Estimated by a model fitted to DFT

When the C2/c BiO$_2$(11$\bar{1}$)/R3m Ga$_3$PO$_7$(11$\bar{2}$0) interface is calculated with ML-predicted r²SCAN+rVV10, the interface separation energy is 1.5 J m-2.

We ran ML-predicted r²SCAN+rVV10 on the P$\bar{3}$1m PbSb$_2$O$_6$(10$\bar{1}$2)/Cmce Bi$_2$TeO$_6$(010) interface and found that its interface separation energy is 1.6 J m-2.

When the Fd$\bar{3}$m Lu$_2$Sn$_2$O$_7$(110)/F$\bar{4}$3m NbFeSb(110) interface is calculated with ML-predicted r²SCAN+rVV10, the interface separation energy is 1.5 J m-2.

When R-3m PtCoO2(01-12) on Pbcn W2C(101) is calculated with ML-predicted r²SCAN+rVV10, the interface separation energy is 3.3 J m-2.

When the I4/m Nb$_5$Se$_4$(110)/R$\bar{3}$m AgScO$_2$(01$\bar{1}$2) interface is calculated with ML-predicted r²SCAN+rVV10 (remark: this method failed a lab check: work of separation), the interface separation energy is 0.8 J m-2.

We ran ML-predicted r²SCAN+rVV10 on the P6/mmm AlB$_2$(0001)/P6$_3$/mmc WSe$_2$(0001) interface (remark: this method failed a lab check: work of separation) and found that its interface separation energy is 0.3 J m-2.

We ran ML-predicted r²SCAN+rVV10 on the Pnma Na$_2$S$_5$(110)/F$\bar{4}$3m InP(110) interface and found that its interface separation energy is 0.5 J m-2.

We ran ML-predicted r²SCAN+rVV10 on the Pm$\bar{3}$m YPd$_3$(100)/F$\bar{4}$3m NdPdBi(110) interface (remark: this method failed a lab check: work of separation) and found that its interface separation energy is 2.6 J m-2.

We ran ML-predicted r²SCAN+rVV10 on the Fm$\bar{3}$m YB$_{12}$(111)/P6$_3$/mmc WB$_2$(0001) interface and found that its interface separation energy is 8.6 J m-2.

When the I$\bar{4}$2d CuAlS$_2$(110)/F$\bar{4}$3m ErAuSn(110) interface is calculated with ML-predicted r²SCAN+rVV10, the interface separation energy is 1.3 J m-2.

When a Pb(001) coating on LiYF$_4$(101) is calculated with ML-predicted r²SCAN+rVV10 (remark: this method failed a lab check: a work of adhesion's change between two substrates), the work of interfacial separation per unit area is 0.3 J m-2.

We ran ML-predicted r²SCAN+rVV10 on the Im$\bar{3}$m Mo(110)/Pm$\bar{3}$n Mo$_3$Ge(100) interface and found that its interface separation energy is 4.6 J m-2.